These calculated values have been blurred a little, so none is exact

| Crystal | Symmetry | System | Functional | Remark | Result |
|---|---|---|---|---|---|
| 4H-SiC | P63mc | Ga on Si's site next to Ga on Si's site | approximate HSE06 | - | transition level above valence band (0/-1) 0.18 eV |
| monoclinic HfO2 | P21/c | Sn on Hf's site next to interstitial N | approximate HSE06 | - | transition level above valence band (+2/+1) 2.58 eV |
| HfZrO4 | Pc | La on Zr's site next to Sr on Hf's site, an ordered alloy | approximate HSE06 | - | transition level above valence band (-1/-3) 1.62 eV |
| bixbyite In2O3 | No. 206 | C–Si defect pair (C_O–Si_In) | approximate HSE06 | C_O–Si_In(+4) has rearranged away from the named sites; C_O–Si_In(+3) has rearranged away from the named sites | transition level above valence band (+4/+3) 1.85 eV |
| theta-Al2O3 | - | Mg–vacancy defect pair (Mg_Al–v_Al) | approximate HSE06 | Mg_Al–v_Al(-3) may not be converged; Mg_Al–v_Al can rearrange into a lower defect | transition level above valence band (-2/-3) 2.35 eV |
| hafnon (HfSiO4) | - | N–vacancy defect pair (N_O–v_O) | approximate HSE06 | - | transition level above valence band (+1/-1) 3.16 eV |
| hexagonal La2O3 | - | N–Sr defect pair (N_O–Sr_La) | approximate HSE06 | the host may rearrange around N_O–Sr_La(+4); N_O–Sr_La(+4) may not be converged | transition level above valence band (+4/+3) 1.33 eV |
| wurtzite BeO | No. 186 | missing O atom | approximate HSE06 | - | transition level above valence band (+1/0) 3.31 eV |